Formula, Symmetry, Case, Functional, Remark, Result
AlNbO4 (aluminum niobate), "P2/c, No. 13", "(001) surface plane, from the bulk band edges", ML-DFT-r2SCAN, -, ionization energy 8.05 eV
CuSbTe2 (copper antimony ditelluride), "R3m, No. 160", V_Te defect, ML-DD-RSH-CAM, further charges may be stable, transition level above valence band (0/-1) 0.19 eV
C (carbon), "P6_3/mmc, No. 194", dilute N_C defect, ML-r²SCAN+rVV10, -, heat of solution from its element 1.02 eV
C40 NbGe2(10-10)/hexagonal MoTe2(0001) junction, -, -, ML-r²SCAN+rVV10, this method failed a lab check, work of separation 0.89 J/m²